Estimated by a model fitted to DFT

- HfO2 [Pca21], As on Hf's site next to interstitial H: estimated HSE06 complex binding energy (positive means attraction) for As$_{Hf}^{+1}$ + H$_{i}^{+1}$ -> (As$_{Hf}$–H$_{i}$)$^{+2}$ 0.31 eV
- θ-aluminium oxide, Sr–vacancy defect pair (SrAl–VAl): estimated HSE06 complex binding energy (positive means attraction) for E$_{F}$ at midgap -0.67 eV
- 2H-molybdenum(IV) sulfide [P6$_{3}$/mmc], Be–Be defect pair (Be$_{Mo}$–Be$_{i}$): estimated HSE06 complex binding energy (positive means attraction) for neutral defects 3.91 eV
- boron nitride (BN) [F$\bar{4}$3m], Zr–F defect pair (Zr$_{B}$–F$_{i}$): ML-estimated HSE06 complex binding energy (positive means attraction) for Zr$_{B}^{-1}$ + F$_{i}^{-1}$ -> (Zr$_{B}$–F$_{i}$)$^{-2}$ 0.95 eV